A fitted model's guesses (not simulated directly).

| formula | symmetry | method | gap to the next-higher conduction band [eV] |
|---|---|---|---|
| GeSb6Te10 | R-3m | ML-r2SCAN+rVV10 | 0.00 |
| HgCaSe2 | R-3m | ML-r2SCAN+rVV10 | 2.47 |
| BiIn3S6 | P21/m | ML-r2SCAN+rVV10 | 0.09 |
| P6Pd5W4S30 | P2_1 | ML-r2SCAN+rVV10 | 0.01 |
| Sn6H4Cl2O2 | P2_1/c | ML-r2SCAN+rVV10 | 0.05 |
| Li2CaZn2O4 | C2/m | ML-DFT-r2SCAN | 2.90 |
| C15H13F2NO4 | P-1 | ML-r2SCAN+rVV10 | 0.12 |
| Dy3BiS6 | R-3 | ML-r2SCAN+rVV10 | 0.06 |
| WK2(SO3)2 | P-3 | ML-r2SCAN+rVV10 | 0.59 |
| LaScSe3 | Pnma | ML-DFT-r2SCAN | 0.20 |
| FrHfF5 | P21/c | ML-DFT-r2SCAN | 0.19 |
| RbAg2YCl6 | R3 | ML-r2SCAN+rVV10 | 1.15 |
| Cs3Al6FeS5F14 | P-1 | ML-r2SCAN+rVV10 | 0.17 |
| Ge10H9N3OS | P-1 | ML-r2SCAN+rVV10 | 0.19 |
| Rb5TlSe4 | P2_1/m | ML-DFT-r2SCAN | 0.50 |
| Ag2HgSiTeSe3 | Cm | ML-r2SCAN+rVV10 | 1.82 |
| Ac2LuBr3N2 | Ibam | ML-r2SCAN+rVV10 | 0.66 |
| Bi2GeSe5 | Cmc21 | ML-r2SCAN+rVV10 | 0.21 |
| Cs2KVTe4 | Pna2_1 | ML-r2SCAN+rVV10 | 0.00 |
| ThHfF8 | P2_1/c | ML-DFT-r2SCAN | 0.02 |
| Ho4Si2O7Se3 | I41/amd | ML-DFT-r2SCAN | 0.03 |
| Li4Ca3Sn2N6 | C2/m | ML-DFT-r2SCAN | 1.37 |
| Rb2PdBrCl3 | Amm2 | ML-r2SCAN+rVV10 | 3.92 |
| NbTl3Re6Se12 | Pmc2_1 | ML-DFT-r2SCAN | 0.02 |
| ordered Ba1.5Sr1.5Hf0.5Zr0.5Sn2N6 | P-1 | ML-DFT-r2SCAN | 0.46 |
| YVO4 | Pnc2 | ML-DFT-r2SCAN | 0.03 |
| Sc2WO6 | C2/c | ML-DFT-r2SCAN | 0.05 |
| RhPO4 | Pnc2 | ML-DFT-r2SCAN | 0.07 |
| Rb2MgI2F2 | I4/mmm | ML-r2SCAN+rVV10 | 1.04 |
| Li3Sc2(VO4)3 | P2_1/c | ML-DFT-r2SCAN | 0.00 |
| CuCsAl4Se8 | P-42m | ML-DFT-r2SCAN | 0.49 |
| AgSbF4 | I4_1/amd | ML-DFT-r2SCAN | 0.41 |